Machine-learning estimates, not calculations

{"formula": "CsCl-type SmRh(110) grown on rhombohedral MoB₂(101̄1)", "xc": "ML-r2SCAN+rVV10", "work of separation (WoS) [J m⁻²]": 3.62}
{"formula": "monoclinic Nb₂Se(001) grown on cubic La(111)", "xc": "ML-r2SCAN+rVV10", "work of separation (WoS) [J m⁻²]": 1.84}
{"formula": "monoclinic NbTe₂(101̄) grown on hexagonal Ru(0001)", "xc": "ML-r2SCAN+rVV10", "work of separation (WoS) [J m⁻²]": 1.81}
{"formula": "tetragonal YSi₂(001) grown on B2 TiTc(100)", "xc": "ML-r2SCAN+rVV10", "work of separation (WoS) [J m⁻²]": 4.68}
{"formula": "I-42m V3S(110) on I41/amd YSi2(101)", "xc": "ML-r2SCAN+rVV10", "work of separation (WoS) [J m⁻²]": 2.41}
{"formula": "cubic HoTl(111) grown on hexagonal Pt₂B(0001)", "xc": "ML-r2SCAN+rVV10", "work of separation (WoS) [J m⁻²]": 3.3}
{"formula": "hexagonal Pm(0001) grown on cubic SrSe(100)", "xc": "ML-r2SCAN+rVV10", "remark": "this method failed a lab check: work of separation", "work of separation (WoS) [J m⁻²]": 0.92}
{"formula": "Fm-3m Ag(100) on Cmcm NiB(110)", "xc": "ML-r2SCAN+rVV10", "work of separation (WoS) [J m⁻²]": 2.5}
{"formula": "Sr(001)/C-terminated Ti₃AlC(111) interface", "xc": "ML-r2SCAN+rVV10", "remark": "this method has passed no lab check, and failed one on pairs that react", "interfacial cleavage energy [J m⁻²]": 2.19}
{"formula": "K(110) on LaAlO3(10−14) (rhombohedral perovskite structure)", "xc": "ML-r2SCAN+rVV10", "remark": "this method failed a lab check: a work of adhesion's change between two substrates", "interfacial cleavage energy [J m⁻²]": 0.58}
{"formula": "monoclinic ZrTe₃(101̄) grown on tetragonal TaP(001)", "xc": "ML-r2SCAN+rVV10", "work of separation (WoS) [J m⁻²]": 2.66}
{"formula": "rock-salt GdSb(100) grown on GaSe(0001) (P6₃/mmc)", "xc": "ML-r2SCAN+rVV10", "remark": "this method failed a lab check: work of separation", "work of separation (WoS) [J m⁻²]": 0.68}
{"formula": "P6/mmm YSi2(10-11) on Cmcm VB(010)", "xc": "ML-r2SCAN+rVV10", "work of separation (WoS) [J m⁻²]": 3.55}
{"formula": "hexagonal WC(112̄0) grown on orthorhombic Ca₃VN₃(001)", "xc": "ML-r2SCAN+rVV10", "remark": "this method failed a lab check: work of separation", "work of separation (WoS) [J m⁻²]": 2.63}
{"formula": "Na(110)/TaN-terminated Ta₂N(101̄1) interface", "xc": "ML-r2SCAN+rVV10", "remark": "this method has passed no lab check, and failed one on pairs that react", "interfacial cleavage energy [J m⁻²]": 1.17}
{"formula": "hexagonal Ru(101̄0) grown on MoSi2-type OsAl₂(110)", "xc": "ML-r2SCAN+rVV10", "remark": "this method failed a lab check: work of separation", "work of separation (WoS) [J m⁻²]": 4.97}